Output of a DFT surrogate (not first-principles results):

Within ML-DFT (r2SCAN), Ta2Co3Ni9Te2 (space group P6mm) is found to have a free-carrier plasma energy without interband screening of 2.18 eV.
Ti4CdN2 (space group Cmcm) was studied in ML-DFT (r2SCAN), where its product of resistivity and mean free path equals 20.0 ×10⁻¹⁶ Ω m².